Estimates, from a fitted model

ML-estimated cell parameter a [Å]:
Ru₁₂Sc₂Si₇ [P-6] = 7.9
GdNbO₆Sr₂ [I4/m] = 5.73
Sn₀.₉₁Sb₀.₀₉Au [P6₃/mmc] = 5.29
Cu₄NiTb [F-43m] = 5.93
Ca₂Zn₁₇ [R-3m] = 9.4
Ag₅RbTe₃ [P4/nbm] = 13.2
As₄Cd₃Cu₆S₁₂ [R3] = 7.1
AsCo₄Yb [P6/mmm] = 5.45
NbTe [P6₃/mmc] = 3.88
ClFeO₄Sr₃ [I4/mcm] = 5.75
ErAl9Co4Si6 [P42/nmc] = 7.6
Eu3Mg2Ni13 [R-3m] = 5.20
RbS₂ [I4/mmm] = 8.2
Nb₂O₁₂Sr₄W [R3m] = 6.7
Ge₂O₇S₃Tb₄ [I4₁/amd] = 10.5
B₁₀Er₃Ni₂₉P₄ [P4/nmm] = 10.1
ClEr₄K₅O₁₆Sn₄ [I-4] = 8.5
F₆LuMgRb [Fd-3m] = 9.3
Nd2As5F21 [P41212] = 8.8
Gd₃ZnCu₀.₉Ni₀.₁ [Pm-3m] = 8.1
H₅NO₂Te₂ [P3₂] = 7.5
La1.8Y1.2Ni0.5SiS7 [P63] = 10.4
GeOSc [P4/nmm] = 3.58
Ga₁₂Lu [Fm-3m] = 8.8
BaCuSb [P63/mmc] = 4.61
Ca₃DySb₃ [I-43d] = 9.0
Pt0.56Re0.44 [P63/mmc] = 2.88
CuPdS₂ [R3m] = 5.20
CaLi2As2 [P-3m1] = 4.29
AgBa₂F₉Ni₂ [R-3m] = 5.97
CrCu3Fe4O12 [Im-3] = 7.4
AsFeNi [P-62m] = 5.72